Estimates for ideal, clean interfaces

estimated r²SCAN+rVV10 predicts that the P63/mmc Nb4AlC3(0001)/Pnma NdScO3(100) interface (remark: this method failed a lab check: work of separation) has a W_sep of 2.2 J m⁻².

estimated r²SCAN+rVV10 predicts that I4/mcm Hf2Si(101) on I4/mmm Y2BiO2(103) has a W_sep of 2 J m⁻².

estimated r²SCAN+rVV10 gives the Pm-3m HfRu(100)/Im-3m Fe(110) interface a W_sep of 4.4 J m⁻².

estimated r²SCAN+rVV10 gives Rh(001) in contact with ZnTiO3(10−14) (remark: this method failed a lab check: a work of adhesion's change between two substrates) a W_sep of 1.6 J m⁻².

estimated r²SCAN+rVV10 predicts that Al(001) in contact with MgO(110) (remark: this method failed a lab check: a work of adhesion's change between two substrates) has a W_sep of 1.7 J m⁻².

estimated r²SCAN+rVV10 predicts that Pnma IrSi(011) on P63/mmc Re(0001) has a W_sep of 4 J m⁻².

estimated r²SCAN+rVV10 predicts that the Fm-3m Rh2P(111)/I4/mmm Na2HgO2(001) interface (remark: this method failed a lab check: work of separation) has a W_sep of 0.7 J m⁻².

estimated r²SCAN+rVV10 gives the P6/mmm TiB2(10-11)/Im-3m Na(110) interface a W_sep of 1.3 J m⁻².

estimated r²SCAN+rVV10 predicts that the P63/m Nb3S4(10-10)/I4/mmm Y2BiO2(101) interface has a W_sep of 1.4 J m⁻².

estimated r²SCAN+rVV10 gives the Pm-3m VIr3(110)/Pnma Ni2Ge(100) interface a W_sep of 4.6 J m⁻².

estimated r²SCAN+rVV10 gives P63/mmc Tc(0001) on Im-3m Li(100) a W_sep of 2.2 J m⁻².

estimated r²SCAN+rVV10 predicts that the Pbcn W2C(010)/Pm-3m PrMg(100) interface has a W_sep of 3.5 J m⁻².

estimated r²SCAN+rVV10 gives the Im-3m Fe(110)/Fdd2 Ba3P4(110) interface (remark: this method failed a lab check: work of separation) a W_sep of 1.8 J m⁻².

estimated r²SCAN+rVV10 gives Rh(001) in contact with Ca-terminated CaSnO3(010) (remark: this method failed a lab check: a work of adhesion's change between two substrates) a W_sep of 1.4 J m⁻².

estimated r²SCAN+rVV10 predicts that P63/mcm Sc5Ge3(10-10) on I4/mmm HfH2(112) has a W_sep of 3 J m⁻².

estimated r²SCAN+rVV10 predicts that Fm-3m GeTe(100) on Pnma BaCu2Se2(100) has a W_sep of 0.8 J m⁻².